Compound	Space group	System	Theory	Remark	Result
Ca2Mn2SiGeS8	P21	-	ML-r2SCAN+rVV10	-	compression modulus 47 GPa
RuCo₇Zr₁₀	P3m1	(10-13) slab	ML-r²SCAN	-	E_vac − E_F 3.6 eV
amorphous Si64P16Y15Ba5 oxide	-	-	ML-r2SCAN+rVV10	a learned potential made the glass	mass density 2.9 g/cm3
ordered Hg₀.₅Zn₀.₅S	Pmn2₁	Li_Hg defect, at the chemical potential limit most favorable to the defect	ML-r2SCAN with HSE06 band edges	further charges may be stable	defect formation energy E^f for a mid-gap Fermi level 0.0 eV
PbZrₓGe₁₋ₓO₃ (x = 0.25)–NaSbO₃ heterointerface, pseudomorphic on SrTiO₃(001)	-	-	an ML model of a dielectric-dependent hybrid with spin–orbit coupling	this method failed a lab check	band offset VBM(PbZr₀.₂₅Ge₀.₇₅O₃) − VBM(NaSbO₃) 1.6 eV
Ag2PdN2O7	C2/c	-	ML-r²SCAN	-	ΔE_f -0.4 eV/atom
Pd₄Al₁₀MgLa₃	P321	-	ML-r²SCAN	-	ΔE_f -0.7 eV/atom
Rb₂GeAs₂	Ibam	-	ML-r2SCAN+rVV10	-	m_h 1.0 m_e
ZnLi₂GeS₄	I-42m	(102) slab	ML-r²SCAN	-	specific surface energy 0.5 J m⁻²
RuCr₂Sr₆O₁₂	P-1	-	ML-HSE06	-	estimated band-gap energy 1.2 eV
Be in the Ni matrix (T = 750 K)	-	-	ML-r²SCAN	-	GB segregation free energy -0.4 eV
BaZrO₃–BaTiO₃ heterointerface, pseudomorphic on AgTa₀.₂₅Nb₀.₇₅O₃(001)	-	-	an ML model of a dielectric-dependent hybrid with spin–orbit coupling	this method failed a lab check	band offset CBM(BaTiO₃) − CBM(BaZrO₃) -1.3 eV
AcLa₂Na₃Te₆	C2/m	-	ML-HSE06	-	estimated band-gap energy 2.2 eV
P4mm PbTiO3(210) on P4/nmm SnO(001)	-	-	ML-r2SCAN+rVV10	this method failed a lab check	work of separation 0.6 J m⁻²
cubic CuI(100)/P-AuBr(001) interface	-	-	ML-r2SCAN+rVV10 with HSE06 band edges	-	band offset VBM(CuI) − VBM(AuBr) 1.2 eV
Ga₂W₃C₅	R-3m	-	ML-r²SCAN	-	intrinsic resistivity at 300 K 46 uOhm cm
BaHfₓTi₁₋ₓO₃ (x = 0.75)–LaScO₃ heterointerface, pseudomorphic on SrHfO₃(001)	-	-	an ML model of a dielectric-dependent hybrid with spin–orbit coupling	this method failed a lab check	band offset VBM(BaHf₀.₇₅Ti₀.₂₅O₃) − VBM(LaScO₃) -0.1 eV
Bi₂Cs₃Cl₉	P-3m1	V_Cl defect	ML-HSE06	further charges may be stable	(0/-) defect level above the top of the valence band 3.3 eV
SnNb₃BaPO₁₃	P2₁	-	ML-r²SCAN	-	shear modulus 53 GPa
Cd₂ZnMgBa₂S₆	Amm2	temperature: 300 K	ML-r2SCAN+rVV10	-	lattice thermal conductivity without isotope scattering 1.4 W m-1 K-1
Ru₂Cr₄ZrSc₂Sb₃	I4/mmm	-	ML-GGA-PBEsol	-	shear modulus 67 GPa
ordered Ge₀.₃Sn₀.₇O₂	Cmmm	-	ML-HSE06	-	electronic part of the relative permittivity (ε_el) 3.9
Ir₁₅Pd₂Ag₁₅S₃₂	Pm	S_Ir defect	ML-HSE06	further charges may be stable	(+/0) defect level above the top of the valence band 0.5 eV
NbCd₂N₃	Cmc2₁	-	an ML model of an optimally tuned hybrid	-	estimated band-gap energy 2.5 eV